Properties predicted by machine learning for materials that may not exist

We ran ML-r2SCAN+U on CaLaFeHfO<sub>6</sub> (Pc) and found that its longitudinal sound speed is 6.5 km/s. When ThIr<sub>4</sub>Se<sub>8</sub> (I4/m) is calculated with ML-r2SCAN meta-GGA, the longitudinal sound speed is 4.1 km/s. When LaHgO<sub>2</sub> (R-3m) is calculated with ML-r2SCAN meta-GGA, the longitudinal sound speed is 3.7 km/s. We ran ML-r2SCAN meta-GGA on Hf<sub>4</sub>PdNi (P4/mmm) and found that its longitudinal sound speed is 4.1 km/s. When Na2BaMg(PO4)2 (P-3) is calculated with ML-r2SCAN meta-GGA, the longitudinal sound speed is 6.4 km/s. We ran ML-r2SCAN+rVV10 on Na2Sn2Te5 (C2/c) and found that its longitudinal sound speed is 2.6 km/s. We ran ML-r2SCAN meta-GGA on Ca<sub>11</sub>V<sub>4</sub>As<sub>4</sub>O<sub>31</sub> (R-3m) and found that its longitudinal sound speed is 6.8 km/s. We ran ML-r2SCAN meta-GGA on ZrFe<sub>2</sub>Cu (Cmcm) and found that its longitudinal sound speed is 5.1 km/s. When BaZn<sub>13</sub> (P-31c) is calculated with ML-r2SCAN meta-GGA, the longitudinal sound speed is 4.4 km/s. We ran ML-r2SCAN meta-GGA on Nb<sub>4</sub>AuAg (Cm) and found that its longitudinal sound speed is 4.7 km/s. When Ba<sub>2</sub>In<sub>5</sub> (R-3m) is calculated with ML-r2SCAN meta-GGA, the longitudinal sound speed is 3.0 km/s. We ran ML-r2SCAN meta-GGA on La6Mg15Al7Ir3 (Pmma) and found that its longitudinal sound speed is 4.8 km/s. We ran ML-r2SCAN+rVV10 on La<sub>4</sub>GeP<sub>2</sub>Se (P2/m) and found that its longitudinal sound speed is 4.7 km/s. When DyMoO<sub>4</sub>Cl (C2/m) is calculated with ML-r2SCAN meta-GGA, the longitudinal sound speed is 4.7 km/s. When Mg<sub>3</sub>Pd<sub>2</sub> (R-3) is calculated with ML-r2SCAN meta-GGA, the longitudinal sound speed is 4.7 km/s. We ran ML-r2SCAN meta-GGA on Sc<sub>4</sub>PdCo<sub>2</sub>Ag (R-3m) and found that its longitudinal sound speed is 5.2 km/s. When Ba<sub>2</sub>CaYS<sub>4</sub> (P2/m) is calculated with ML-r2SCAN+rVV10, the longitudinal sound speed is 5.2 km/s. When O<sub>3</sub>Au<sub>4</sub>Si<sub>4</sub> (Immm) is calculated with ML-r2SCAN meta-GGA, the longitudinal sound speed is 3.6 km/s. When Al5GeP (P4/mmm) is calculated with ML-r2SCAN meta-GGA, the longitudinal sound speed is 6.3 km/s. When ScHfIr<sub>6</sub> (P4/mmm) is calculated with ML-r2SCAN meta-GGA, the longitudinal sound speed is 5.0 km/s. We ran ML-r2SCAN+rVV10 on AlVTe<sub>12</sub>P<sub>4</sub> (C2/m) and found that its longitudinal sound speed is 2.6 km/s. We ran ML-r2SCAN meta-GGA on Pd12CuAg3 (P4/mmm) and found that its longitudinal sound speed is 4.5 km/s. When TeSeO<sub>3</sub> (P2<sub>1</sub>/c) is calculated with ML-r2SCAN meta-GGA, the longitudinal sound speed is 2.9 km/s. We ran ML-r2SCAN meta-GGA on Ca<sub>2</sub>Rh<sub>4</sub>ZnSi<sub>3</sub> (P-4m2) and found that its longitudinal sound speed is 5.6 km/s.